Estimated by a model fitted to DFT

ML-estimated HSE06 predicts that a complex of phosphorus replacing a silicon atom and titanium on the silicon site in zircon-type ZrSiO4 has a charge-conserving binding energy for P_Si(+1) + Ti_Si(-1) → P_Si–Ti_Si(0) of 0.49 eV.
ML-predicted HSE06 gives the 1NN complex of substitutional Y on the Ca site with a single F vacancy in fluorite CaF2 a binding energy of the neutral pair of 1.71 eV.
ML-estimated HSE06 gives the nearest-neighbour configuration of the Cr interstitial and Al substituting for Zr in monoclinic ZrO2 [P21/c] a binding energy (positive if they attract) (Fermi level at the host's own trapped hole's level) of 0.78 eV.
ML-predicted HSE06 gives the Cr_C-V_Si complex in 4H-SiC (remark: shallow levels aren't counted) an energy of the -1/-2 transition below the conduction band bottom of 0.79 eV.